## BeHg₃Se₄ (I4̄2m, #121)
ML-r²SCAN results
ε∞ (r2SCAN): 10.3